{"formula": "Ca2Ni2Si", "sg": "C2/c", "xc": "ML-r²SCAN", "unscreened plasma frequency [eV]": 3.01}
{"formula": "Pt3Li2B", "sg": "P4_332, no. 212", "xc": "ML-r²SCAN", "unscreened plasma frequency [eV]": 3.05}
{"formula": "Cu3NiLa3", "sg": "Imm2, no. 44", "xc": "ML-r²SCAN", "unscreened plasma frequency [eV]": 3.17}
{"formula": "Pa2Sc6C7", "sg": "Fm-3m", "xc": "ML-r²SCAN", "unscreened plasma frequency [eV]": 1.28}
{"formula": "Cr3Tc2C4", "sg": "P63/mmc", "xc": "ML-r²SCAN", "unscreened plasma frequency [eV]": 3.51}
{"formula": "Cu4ZnSc", "sg": "Immm, no. 71", "xc": "ML-r²SCAN", "unscreened plasma frequency [eV]": 5.61}
{"formula": "HfZrTiPd", "sg": "Imm2", "xc": "ML-r²SCAN", "unscreened plasma frequency [eV]": 3.21}
{"formula": "Rh3Fe2Mn", "sg": "Pmmm, no. 47", "xc": "ML-r²SCAN", "unscreened plasma frequency [eV]": 4.28}
{"formula": "Pd2W6Si3", "sg": "P-62m", "xc": "ML-r²SCAN", "unscreened plasma frequency [eV]": 2.80}
{"formula": "HfZr2CuRh3As4", "sg": "C2/m", "xc": "ML-r²SCAN", "unscreened plasma frequency [eV]": 2.46}
{"formula": "Rh3Ag2Sb", "sg": "P-3m1, no. 164", "xc": "ML-r²SCAN", "unscreened plasma frequency [eV]": 4.51}
{"formula": "GeAg8Bi3", "sg": "P3m1", "xc": "ML-r²SCAN", "unscreened plasma frequency [eV]": 4.07}
{"formula": "Ni3Fe2", "sg": "Fdd2, no. 43", "xc": "ML-r²SCAN", "unscreened plasma frequency [eV]": 5.32}
{"formula": "WSnIn", "sg": "P4/nmm", "xc": "ML-r²SCAN", "unscreened plasma frequency [eV]": 4.28}
{"formula": "AuMgTh", "sg": "P-62m, no. 189", "xc": "ML-r²SCAN", "unscreened plasma frequency [eV]": 3.03}
{"formula": "Ru3Ta2Y", "sg": "P-3m1, no. 164", "xc": "ML-r²SCAN", "unscreened plasma frequency [eV]": 3.36}